60K2O-33.3TiO2-6.7La2O3 glass (mol%); ML-r2SCAN+rVV10 (remark: a learned potential made the glass); Young's modulus: 33 GPa
73.9Al2O3-26.1TiO2 glass (mol%); ML-r2SCAN+rVV10 (remark: a learned potential made the glass); Young's modulus: 158 GPa
36.1Y2O3-63.9SiO2 glass (mol%); ML-r2SCAN+rVV10 (remark: a learned potential made the glass); Young's modulus: 96 GPa
amorphous W72Ta28; ML-r²SCAN (remark: a learned potential made the glass; the modulus is about 15% above a fully relaxed glass's); Young's modulus: 204 GPa